Rough figures, taken from calculations and perturbed at random

Compound & Symmetry & System & Functional & E$_b$ for ($\mathrm{Si_{Hf}}$-$\mathrm{Ti_{Hf}}$)$^{0}$ from $\mathrm{Si_{Hf}}^{0}$ + $\mathrm{Ti_{Hf}}^{0}$ (positive means attraction) [eV] \\
\hline
hafnium oxide (HfO$_2$) & Pca2$_1$ & Ti-Si pair ($\mathrm{Ti_{Hf}}$–$\mathrm{Si_{Hf}}$) & approximate hybrid DFT (HSE06) & 0.7 \\